Estimates from a network trained on simulations for known or invented materials (not simulated directly):

We ran ML-r2SCAN+rVV10 on Br30 Cs5 In2 Sb3 Tl10 (P4nc, No. 104) and found that its electron effective mass m* is 0.74 m₀. We ran ML-r2SCAN+rVV10 with HSE06 band edges on a Ge atom occupying a vanadium lattice site in alphaII-VO(PO4) (under the most favorable growth conditions for the defect) (remark: further charges may be stable) and found that its defect formation energy at mid-gap is 2.13 eV. When the (001) surface of C17H15NNiO5S (P-1) is calculated with ML-RPBE, the N adsorption energy (RPBE) is 2.19 eV. We ran ML-DFT-HSE06 on a N atom occupying a S lattice site in P2 S6 Sr2 (P21/c, No. 14) (remark: further charges may be stable) and found that its (0/−1) level relative to the valence band maximum is 1.24 eV. We ran an ML model of a dielectric-dependent hybrid with spin–orbit coupling on the interface of β-(InxGa1−x)2O3 (x = 0.125) with β-(InxGa1−x)2O3 (x = 0.25) grown on β-Ga2O3(010) (remark: this method failed a lab check) and found that its CBM of β-In0.5Ga1.5O3 relative to β-In0.25Ga1.75O3 is -0.27 eV. We ran ML-DFT-HSE06 on K2MgGeTe4 (Pnma) and found that its formation energy per atom is -0.81 eV atom⁻¹. When the Ba2 Fe2 O13 Ti4 (20-1) surface (C2/m, No. 12) (from the bulk band edges) is calculated with ML-r2SCAN+U, the ionization potential (IP) is 6.19 eV. When Al2 Ga1 La1 Ru1 (I4/mmm, No. 139) is calculated with ML-r2SCAN+rVV10, the bulk modulus K is 96 GPa. When the Ni1 O6 Sb1 Ta1 (110) surface (P42nm, No. 102) is calculated with an ML model of the study of adsorption in HSE06+D4 (starting from r2SCAN's structures), the ΔE_ads(CO) at the HSE06-D4 level is -0.92 eV. When the interface of GaAs with GaP grown on AlAs0.8125P0.1875(110) is calculated with ML-HSE06 with spin–orbit coupling (remark: this method failed a lab check), the VBM of GaAs relative to GaP is 0.38 eV. When Ag13 Au2 (P-1, No. 2) is calculated with ML-r2SCAN+rVV10, the estimated E_gap is 0.00 eV. We ran ML-r2SCAN with hybrid band edges on amorphous Y2Ba2O5/Ge (remark: a learned potential made the glass; this method failed a lab check) and found that its conduction-band offset ΔEc (barrier for electrons) is 2.13 eV. We ran ML-DFT-r2SCAN on KCa2Mg3Ga4Au8 (P6/mmm) and found that its intrinsic resistivity at 300 K is 20.4 μΩ cm. When Pt(110)/CrB4(101) is calculated with ML-r2SCAN+rVV10 (remark: this method failed a lab check), the work of separation is 4.21 J/m^2. When SrZn15Ga2Fe9 (P3m1) is calculated with ML-DFT-r2SCAN, the formation energy per atom is -0.02 eV atom⁻¹. When Na vacancy hopping in ordered K0.5Na0.5Cu3S2 (P3, No. 143) (ion charge: 3, path: the easiest) is calculated with ML-r2SCAN+rVV10 on a learned potential's paths, the activation barrier for hopping is 0.59 eV.